the junction between ZnSe and AlAs$_{0.125}$P$_{0.4375}$Sb$_{0.4375}$, coherently strained to (110)-oriented GaAs was studied in ML-HSE06 + SOC (remark: this method failed a lab check), where its conduction band offset E$_{c}$(AlAs$_{0.125}$P$_{0.4375}$Sb$_{0.4375}$) − E$_{c}$(ZnSe) equals -0.10 eV.
amorphous Te31Zr7Se62 was studied in ML-r2SCAN+rVV10 (remark: a learned potential made the glass), where its formation energy equals -0.10 eV per atom.
Within ML-r2SCAN+rVV10, an YIr$_{2}$ (110) [Fd-3m]/GaP (110) [F-43m] junction (remark: this method failed a lab check) is found to have an ideal work of separation of 2.79 J m-2.
AlBiMnF$_{6}$ (P312, #149) was studied in ML-r2SCAN+U (remark: without LO-TO splitting), where its ω$_{max}$(Γ) equals 550 cm⁻¹.
Within ML-HSE, amorphous Si62La38 oxynitride with 23% N (remark: a learned potential made the glass) is found to have an estimated E$_{g}$ including tail states of 4.52 eV.
WNdS$_{2}$O$_{2}$ (C222$_{1}$, #20) was studied in ML-r2SCAN+U, where its direction-averaged coefficient of linear thermal expansion (CLTE) at 300 K equals 7.2 ppm/K.
Within ML-r2SCAN with HSE06 band edges, Li on Zn's site in Cs3ZnH5 (I4/mcm) (remark: further charges may be stable) is found to have an ε(0/1-) − E$_{v}$ of 1.05 eV.
Within ML-r2SCAN+rVV10, amorphous aluminum lanthanum strontium oxide (Al$_{0.57}$La$_{0.24}$Sr$_{0.19}$O$_{1.405}$) (remark: a learned potential made the glass) is found to have a Young modulus of 89 GPa.
Within ML-r2SCAN+rVV10, BL SnBi$_{2}$S$_{4}$ (remark: this method failed a lab check) is found to have a W$_{sep}$ of 0.280 J m-2.
Within ML-HSE, a vacancy on the Sc sublattice (VSc) in TiSc$_{12}$O$_{20}$ (I23, #197) (remark: further charges may be stable) is found to have an ε(1+/0) − E$_{v}$ of 1.12 eV.
Within ML-r²SCAN, Au and Ru on each other's sites in AuRu7 (P-6m2) (charge: 0) is found to have a swap energy ΔE$_{swap}$ for two nearby atoms of 0.33 eV.
Within ML-r2SCAN+rVV10, ZnMgCs$_{2}$P$_{2}$ (Ibam, #72) is found to have an estimated E$_{gap}$ of 1.49 eV.
Ru(0001) on AlF3(11−20) (rhombohedral trifluoride structure) was studied in ML-r2SCAN+rVV10 with HSE06 band edges, where its Schottky barrier height for electrons equals 2.28 eV.
Within ML-r2SCAN with HSE06 band edges, F substituting for O (FO) in Hf$_{4}$Mg$_{3}$B$_{6}$Pd$_{2}$O$_{23}$ (R-3m, #166) (remark: further charges may be stable) is found to have an ε(0/1-) − E$_{v}$ of 2.42 eV.
A (103)-oriented surface of Sn$_{4}$Al$_{3}$In (I-42m, #121) was studied in ML-r2SCAN+rVV10, where its surface energy equals 0.78 J m-2.
Within ML-r2SCAN+rVV10, Cu9Sn3Pd3Se20 (P2/m) is found to have a B$_{0}$ of 61 GPa.